1. CuBa2O3 (No. 71), migration of the barium vacancy, ion charge: 2, path: the easiest: ML-HSE06 on a learned potential's paths migration barrier 1.39 eV